Machine-learning estimates, not calculations

compound, functional, remark, work of separation [J/m²]
P4/nmm BaZrN2(001) on Pca21 PtGeSe(010), surrogate r2SCAN+rVV10, -, 0.74
fcc Cu(100) on hexagonal LaZn5(10-10), surrogate r2SCAN+rVV10, -, 2.76
cubic PdCu3(110) on hexagonal Mo2GaC(0001), surrogate r2SCAN+rVV10, -, 4.1
hexagonal Mg(10-11) on cubic BaF2(110), surrogate r2SCAN+rVV10, this method failed a lab check: work of separation, 0.39
B2 HoRh(100) on tetragonal MnAl(001), surrogate r2SCAN+rVV10, -, 4.1
cubic YIr2(111) on cubic TbHg(110), surrogate r2SCAN+rVV10, -, 3.13
TiSi2(111) [Fddd] on cubic CrN(100), surrogate r2SCAN+rVV10, this method failed a lab check: work of separation, 1.44
cubic YZn(110) on rhombohedral Fe2O3(10-11), surrogate r2SCAN+rVV10, this method failed a lab check: work of separation, 3.43
rhombohedral Ni3S2(21-31) on cubic BaSnO3(110), surrogate r2SCAN+rVV10, this method failed a lab check: work of separation, 0.91
Li(110) deposited on Ti2N(110), surrogate r2SCAN+rVV10, "this method has passed no lab check, and failed one on pairs that react", 1.95
cubic LaMg(110) on hexagonal Ti2AlC(0001), surrogate r2SCAN+rVV10, -, 2.62
fcc Rh(100) on cubic Mg3NF3(100), surrogate r2SCAN+rVV10, this method failed a lab check: work of separation, 1.72
bct Pa(101) on rhombohedral Pt2Te3(0001), surrogate r2SCAN+rVV10, -, 1.89
cubic NbO(100) on tetragonal FePt(001), surrogate r2SCAN+rVV10, -, 4.74
β′-TaRu(110) on cubic LaSb(100), surrogate r2SCAN+rVV10, -, 2.3
Pm-3m NbO(100) on Im-3m Cr(111), surrogate r2SCAN+rVV10, -, 3.59
orthorhombic CoB(110) on tetragonal MoSi2(110), surrogate r2SCAN+rVV10, -, 4.18
Ni(001) on GeO2(101) (rutile structure), surrogate r2SCAN+rVV10, this method failed a lab check: a work of adhesion's change between two substrates, 2.23
fcc Co(110) on bcc Na(110), surrogate r2SCAN+rVV10, -, 1.46
cubic Laves phase YPt2(110) on fcc Cu(111), surrogate r2SCAN+rVV10, -, 3.15
orthorhombic CaTi2O4(001) on rhombohedral ZnCO3(10-14), surrogate r2SCAN+rVV10, this method failed a lab check: work of separation, 1.7
orthorhombic Pd3Te2(110) on cubic LaSn3(100), surrogate r2SCAN+rVV10, -, 1.89
hexagonal V2AlC(0001) on bcc K(110), surrogate r2SCAN+rVV10, -, 1.13
Sn(100) deposited on Pd2Si(0001), surrogate r2SCAN+rVV10, "this method has passed no lab check, and failed one on pairs that react", 2.01